Machine-learning estimates, not calculations

## wurtzite gallium mononitride, Cl_i–Be_Ga
ML-estimated hybrid DFT (HSE06) results
remark: shallow levels aren't counted
acceptor level (0/−) above E_v: 3.03 eV

## 4H-carborundum, N_i–As_C
estimated hybrid DFT (HSE06) results
remark: shallow levels aren't counted
donor level (+/0) above E_v: 1.18 eV

## h-BN (space group P63/mmc), Zr on B's site next to interstitial K
ML-predicted hybrid DFT (HSE06) results
remark: shallow levels aren't counted
double donor level (2+/+) above E_v: 2.49 eV

## monoclinic hafnium(IV) oxide (space group P21/c, no. 14), N_i–Y_Hf
surrogate hybrid DFT (HSE06) results
remark: shallow levels aren't counted
triple donor level (3+/2+) above E_v: 0.11 eV

## cubic diamond (carbon), O_i–Al_C
ML-hybrid DFT (HSE06) results
remark: shallow levels aren't counted
donor level (+/0) above E_v: 1.25 eV

## wurtzite aluminium nitride, Sn_Al–Li_Al
ML-predicted hybrid DFT (HSE06) results
remark: shallow levels aren't counted
double donor level (2+/+) above E_v: 0 eV

## α-quartz silicon(IV) oxide, V_Si–Cd_Si
ML-predicted hybrid DFT (HSE06) results
remark: shallow levels aren't counted
transition level (3−/4−) above E_v: 5.94 eV

## bixbyite diindium trioxide (space group Ia-3, no. 206), Si_In–As_O
ML-estimated hybrid DFT (HSE06) results
remark: shallow levels aren't counted
transition level (2+/0) above E_v: 1.84 eV

## α-aluminum(III) oxide, Nb_Al–F_O
ML-estimated hybrid DFT (HSE06) results
remark: shallow levels aren't counted
double acceptor level (−/2−) above E_v: 7.12 eV

## MgO (space group Fm-3m), interstitial Be next to interstitial Mn
ML-predicted hybrid DFT (HSE06) results
remark: shallow levels aren't counted
transition level (5+/4+) above E_v: 1.18 eV

## rutile germanium(IV) oxide (space group P42/mnm, no. 136), Fe_i–As_Ge
estimated hybrid DFT (HSE06) results
remark: shallow levels aren't counted
double donor level (2+/+) above E_v: 2.69 eV

## InGaZnO4 (indium gallium zinc oxide) (space group P2/m, no. 10), Cr_i–V_Zn, an ordered alloy
estimated hybrid DFT (HSE06) results
remark: shallow levels aren't counted
triple donor level (3+/2+) above E_v: 0.01 eV

## monoclinic ZrO2 (space group P21/c), C on O's site next to a vacancy of Zr
ML-estimated hybrid DFT (HSE06) results
remark: shallow levels aren't counted
transition level (2+/0) above E_v: 2.76 eV

## A-type lanthanum sesquioxide, C_O–Ba_La
ML-estimated hybrid DFT (HSE06) results
remark: shallow levels aren't counted
double acceptor level (−/2−) above E_v: 3.44 eV

## zincblende zinc monosulfide (space group F-43m, no. 216), Y_Zn–C_Zn
ML-estimated hybrid DFT (HSE06) results
remark: shallow levels aren't counted
transition level (3+/+) above E_v: 1.11 eV

## rutile tin(IV) oxide (space group P42/mnm, no. 136), Te_O–Al_Sn
ML-hybrid DFT (HSE06) results
remark: shallow levels aren't counted
transition level (3+/+) above E_v: 1.22 eV